* Cu3Si4Ni2Ge6 (I4/mcm, #140): ML-r2SCAN α_V/3 at 300 K 14 ppm/K
* HfZnAs2 (I-42d, #122): ML-r²SCAN+rVV10 α_V/3 at 300 K 4 ppm/K
* Ta25Te12O8 (I4/mmm, #139): ML-r2SCAN α_V/3 at 300 K 9 ppm/K
* Nb3Se (Pm-3n, #223): ML-r2SCAN α_V/3 at 300 K 8 ppm/K
* CuPt2Mo (R-3m, #166): ML-r²SCAN, quasi-harmonic to first order r2SCAN-calculated average linear thermal expansivity at T = 300 K 10 ppm/K
* MgRa3O4 (Pmn21): ML-r2SCAN α_V/3 at 300 K 11 ppm/K
* TaMg2SeN (Pmmm, #47): ML-r2SCAN α_V/3 at 300 K 11 ppm/K
* Au2AsTe (Cm, #8): ML-r2SCAN α_V/3 at 300 K 11 ppm/K
* Hf2Pa (I4/mmm, #139): ML-r²SCAN, quasi-harmonic to first order r2SCAN-calculated average linear thermal expansivity at T = 300 K 7 ppm/K
* Th6Y3O8 (P-31m, #162): ML-r²SCAN, quasi-harmonic to first order r2SCAN-calculated average linear thermal expansivity at T = 300 K 9 ppm/K
* GaInY (P1, #1): ML-r²SCAN, quasi-harmonic to first order r2SCAN-calculated average linear thermal expansivity at T = 300 K 14 ppm/K
* InIr2Mg (Fm-3m, #225): ML-r²SCAN, quasi-harmonic to first order r2SCAN-calculated average linear thermal expansivity at T = 300 K 10 ppm/K
* LiCa9Co2B6Pd21 (P-1): ML-r²SCAN, quasi-harmonic to first order r2SCAN-calculated average linear thermal expansivity at T = 300 K 13 ppm/K
* SnRhNiMn (I-4m2, #119): ML-r²SCAN, quasi-harmonic to first order r2SCAN-calculated average linear thermal expansivity at T = 300 K 12 ppm/K
* MnMgGe (P4/nmm, #129): ML-r2SCAN α_V/3 at 300 K 16 ppm/K
* Co2BiAg3B6 (C2/m, #12): ML-r2SCAN α_V/3 at 300 K 11 ppm/K